Approximate values: calculated results with some random noise added.

According to approximate DFT-HSE06, the metastable charge-state transition level (2-/-) referenced to the VBM for the La–H complex (La_{Zr}–Hᵢ) in ordered Hf₀.₅Zr₀.₅O₂ (Pc, long-range-ordered alloy) equals 2.0 eV.
Estimated metastable charge-state transition level (-/0) referenced to the VBM for the Al–B complex (Al_{Mg}–B_{Mg}) in rock-salt magnesia (remark: Al_Mg–B_Mg(-1) has rearranged away from the named sites; Al_Mg–B_Mg can rearrange into a lower defect) (approximate PBE0): 6.5 eV.
Going by approximate DFT-r2SCAN, the metastable charge-state transition level (-/0) referenced to the VBM for the Be–Li complex (Be_{Ga}–Li_{Ga}) in wurtzite gallium(III) nitride (remark: the host may rearrange around Be_Ga–Li_Ga(0)) should be about 0.37 eV.
The approximate DFT-HSE06 prediction for the metastable charge-state transition level (4-/3-) referenced to the VBM of Si on Zr's site next to a vacancy of Zr in monoclinic ZrO2 (P21/c) (remark: Si_Zr–v_Zr(-4) may not be converged) is about 1.98 eV.
What does approximate DFT-HSE06 give for the metastable charge-state transition level (+/2+) referenced to the VBM of the S–Y complex (S_{O}–Y_{Hf}) in m-hafnia (remark: a level of S_O–Y_Hf may be missing)? 1.02 eV.
Q: What is the approximate DFT-r2SCAN metastable charge-state transition level (3-/2-) referenced to the VBM for the vacancy–H complex (V_{O}–Hᵢ) in hafnia (HfO₂) (Pca2₁)? A: about 4.54 eV.
In approximate DFT-HSE06, the metastable charge-state transition level (3+/4+) referenced to the VBM associated with the Cl–N complex (Cl_{O}–N_{O}) in sapphire (aluminum oxide) (remark: Cl_O–N_O(+4) may not be converged; the host may rearrange around Cl_O–N_O(+4)) is 1.27 eV.
Evaluating the metastable charge-state transition level (2-/-) referenced to the VBM for N on O's site next to Sn on Hf's site in monoclinic HfO2 (P21/c) with approximate DFT-HSE06 gives 5.30 eV.
Approximate DFT-HSE06 metastable charge-state transition level (0/+) referenced to the VBM for the H–O complex (Hᵢ–Oᵢ) in hexagonal lanthana (P3̄m1): 2.15 eV.
The entry for the F–vacancy complex (F_{O}–V_{Si}) in hafnium orthosilicate (HfSiO₄) (I4₁/amd) (remark: F_O–v_Si can rearrange into a lower defect) records the approximate DFT-HSE06 metastable charge-state transition level (2-/-) referenced to the VBM as about 2.4 eV.
Density functional theory with approximate DFT-HSE06 puts the metastable charge-state transition level (3-/2-) referenced to the VBM for the Sr–Y complex (Sr_{Hf}–Y_{Hf}) in ferroelectric orthorhombic hafnia at 1.01 eV.
We consider the C–O complex (C_{Al}–Oᵢ) in alpha-aluminum oxide, for which the approximate DFT-HSE06 metastable charge-state transition level (0/+) referenced to the VBM is about 3.32 eV.
Using approximate DFT-r2SCAN, we find that the metastable charge-state transition level (0/+) referenced to the VBM for the Ga–H complex (Ga_{Cd}–Hᵢ) in zinc-blende cadmium telluride (F4̄3m) is -0.01 eV.
For the metastable charge-state transition level (2-/-) referenced to the VBM of a Si-site vacancy (V_{Si}) in zircon (ZrSiO₄) (remark: the host may rearrange around v_Si(-1); v_Si can rearrange into a lower defect), approximate DFT-r2SCAN yields 2.53 eV.
With the approximate PBE0 functional, the metastable charge-state transition level (-/0) referenced to the VBM for Ge on Zr's site in monoclinic ZrO2 (P21/c) works out to 4.25 eV.
